Estimated by a model fitted to DFT

Within ML-predicted r²SCAN+rVV10, tetragonal Mn2Au (103) on WC-type MoP (10-10) is found to have a work of separation of 2.85 J/m². Within ML-predicted r²SCAN+rVV10, fcc Al (100) on rhombohedral Bi2GeTe4 (0001) (remark: this method failed a lab check: work of separation) is found to have a work of separation of 0.47 J/m². fcc Pt (100) on vacancy-ordered double perovskite Cs2ZrCl6 (100) was studied in ML-predicted r²SCAN+rVV10 (remark: this method failed a lab check: work of separation), where its work of separation equals 0.35 J/m². Within ML-predicted r²SCAN+rVV10, Fm-3m Ag(100) on Cmcm NiB(111) is found to have a work of separation of 2.31 J/m². I4/mcm Nb5Si3(101) on P3121 GeO2(10-10) was studied in ML-predicted r²SCAN+rVV10 (remark: this method failed a lab check: work of separation), where its work of separation equals 3.32 J/m². B2 TiRe (110) on cubic CaO (100) was studied in ML-predicted r²SCAN+rVV10 (remark: this method failed a lab check: work of separation), where its work of separation equals 1.25 J/m². Within ML-predicted r²SCAN+rVV10, rhombohedral NiS (11-20) on tetragonal Mo2B (001) is found to have a work of separation of 3.46 J/m². hexagonal NbN (10-10) on tetragonal Y2BiO2 (001) was studied in ML-predicted r²SCAN+rVV10, where its work of separation equals 2.93 J/m². Within ML-predicted r²SCAN+rVV10, GaSe (0001) (P63/mmc) on rhombohedral YI3 (0001) is found to have a work of separation of 0.19 J/m². Within ML-predicted r²SCAN+rVV10, orthorhombic Co2Si (001) on monoclinic Pt3Si (11-1) is found to have a work of separation of 3.81 J/m². hexagonal Cd (10-10) on orthorhombic SrHfO3 (001) was studied in ML-predicted r²SCAN+rVV10 (remark: this method failed a lab check: work of separation), where its work of separation equals 0.65 J/m². L12 CuAu3 (110) on cubic YB6 (110) was studied in ML-predicted r²SCAN+rVV10, where its work of separation equals 2.86 J/m².